Rough figures, taken from calculations and perturbed at random

compound, symmetry, case, method, remark, result
Al2O3, -, "interstitial Ni atom with charge +2, corundum, unpaired electrons: 2", approximate HSE06, "By the program's test, r2SCAN's top is a crossing of two electronic states, and not a smooth saddle", activation energy for migration (in all three dimensions) 3.28 eV
hexagonal La2O3, -, vacancy on the O sublattice paired with F at a site normally held by O at nearest-neighbour distance, approximate HSE06, -, -1/-2 thermodynamic level below the CBM 0.22 eV
diamond, -, As at a site normally held by C immediately neighbouring the O-on-C substitution, approximate HSE06, -, "complex binding energy, As_C(+1) + O_C(+1) → As_C–O_C(+2) -0.37 eV"
monoclinic ZrO2, -, one H atom in an interstitial position immediately neighbouring one C atom in place of a host O atom, approximate HSE06, -, transition level above valence band (+1/-1) 3.02 eV
Si2N2O, Cmc21, "Ge atom at an interstitial site [+2], orthorhombic", approximate HSE06, -, hopping barrier for long-range diffusion (along [0 0 1]) 0.83 eV
beta-Si3N4, P63/m, complex of the Ge_Si substitutional defect and Mg occupying one Si site at nearest-neighbour separation, approximate HSE06, Ge_Si–Mg_Si(-4) has rearranged away from the named sites; some electrons of Ge_Si–Mg_Si(-4) may be the host's own; Ge_Si–Mg_Si(-4) may not be converged, Fermi-level-dependent binding energy at the conduction band's bottom -0.95 eV
wurtzite GaN, P63mc, C on N's site next to a vacancy of Ga, approximate HSE06, C_N–v_Ga(+4) can rearrange into a lower defect; C_N–v_Ga(+2) can rearrange into a lower defect; C_N–v_Ga can rearrange into a lower defect, ε(+4/+2) − E_V 0.21 eV
monoclinic HfO2, P21/c, Ta on Hf's site next to Y on Hf's site, approximate HSE06, -, binding energy of the pair in charge state 0 0.03 eV
"Hf0.5Zr0.5O2 in hafnia's polar orthorhombic form, with Hf and Zr in alternate (001) planes", -, substitutional Mg on the Hf site as a nearest neighbour of N on the O sublattice, approximate HSE06, the host may rearrange around Mg_Hf(+1); a lower state of Mg_Hf(+1) may be missing; the host may rearrange around N_O(+7); N_O(+7) may not be converged, binding energy for E_F pinned at the host's own trapped hole's level 1.33 eV
low quartz (SiO2), -, first-neighbour pair formed by a vacant O site and As substituting for Si, approximate HSE06, As_Si–v_O(+3) may not be converged; the host may rearrange around As_Si–v_O(+2); As_Si–v_O(+2) may not be converged; at or just beyond a band edge in HSE06, thermodynamic +3/+2 level above the valence band -0.16 eV
4H-SiC, P63mc, As_Si-H_i pair, approximate HSE06, -, binding energy (positive if they attract) (As_Si(+1) + H_i(-1) → As_Si–H_i(0)) 0.55 eV
Si-I, -, one Cr atom in an interstitial position immediately neighbouring one C atom in place of a host Si atom, approximate HSE06, -, fixed-charge binding energy for C_Si(0) + Cr_i(+1) → C_Si–Cr_i(+1) -0.49 eV